Surrogate-model predictions

We ran surrogate HSE06 on a Cu–As defect pair (Cu_i–As_C) in 4H-silicon carbide in #186 (remark: shallow levels aren't counted) and found that its (2+/0) CTL above the VBM is 2.14 eV. We ran ML-estimated HSE06 on a Co–C defect pair (Co_i–C_O) in monoclinic hafnia (remark: shallow levels aren't counted) and found that its (0/1-) CTL above the VBM is 3.45 eV. We ran ML-predicted HSE06 on a C–As defect pair (C_Si–As_O) in low quartz (silicon dioxide) (remark: shallow levels aren't counted) and found that its (1+/0) CTL above the VBM is 3.37 eV. When Mn on Zn's site next to S on O's site in wurtzite ZnO in P63mc is calculated with ML-predicted HSE06 (remark: shallow levels aren't counted), the (1+/0) CTL above the VBM is 1.11 eV. We ran surrogate HSE06 on a vacancy–Fe defect pair (V_Al–Fe_Al) in α-aluminum oxide (remark: shallow levels aren't counted) and found that its (3-/4-) CTL above the VBM is 5.61 eV. When a Ta–Nb defect pair (Ta_Ga–Nb_Ga) in monoclinic gallium(III) oxide is calculated with surrogate HSE06 (remark: shallow levels aren't counted), the (1+/0) CTL above the VBM is 3.84 eV. We ran ML-HSE06 on a Sc–Li defect pair (Sc_Zr–Li_Zr) in ZrSiO4 (zirconium orthosilicate) in #141 (remark: shallow levels aren't counted) and found that its (3-/4-) CTL above the VBM is 2.09 eV. We ran surrogate HSE06 on a vacancy–Sn defect pair (V_Si–Sn_Si) in β-silicon nitride in #176 (remark: shallow levels aren't counted) and found that its (1+/0) CTL above the VBM is 0.38 eV. We ran ML-estimated HSE06 on a vacancy–Be defect pair (V_O–Be_Zr) in HfZrO4 (HZO) in #7 (an ordered alloy) (remark: shallow levels aren't counted) and found that its (1-/2-) CTL above the VBM is 4.66 eV. When a Ni–As defect pair (Ni_i–As_Ga) in GaAs (gallium(III) arsenide) is calculated with estimated HSE06 (remark: shallow levels aren't counted), the (2+/1+) CTL above the VBM is 0.39 eV. When a vacancy–Cl defect pair (V_N–Cl_N) in AlN (aluminum nitride) is calculated with ML-HSE06 (remark: shallow levels aren't counted), the (1+/0) CTL above the VBM is 4.28 eV. We ran ML-predicted HSE06 on a Zn–La defect pair (Zn_Y–La_Y) in bixbyite yttria (remark: shallow levels aren't counted) and found that its (1+/0) CTL above the VBM is 0.93 eV. When a K–vacancy defect pair (K_i–V_Ga) in GaSb (gallium antimonide) is calculated with surrogate HSE06 (remark: shallow levels aren't counted), the (1-/2-) CTL above the VBM is 0.09 eV. When a vacancy–N defect pair (V_Si–N_Ge) in zincblende SiGe (an ordered alloy) is calculated with estimated HSE06 (remark: shallow levels aren't counted), the (1-/2-) CTL above the VBM is 0.86 eV. When a F–Ag defect pair (F_i–Ag_In) in bixbyite indium(III) oxide in #206 is calculated with ML-HSE06 (remark: shallow levels aren't counted), the (1+/0) CTL above the VBM is 0.4 eV. When a Lu–B defect pair (Lu_C–B_C) in diamond (carbon) is calculated with surrogate HSE06 (remark: shallow levels aren't counted), the (1-/2-) CTL above the VBM is 5.11 eV.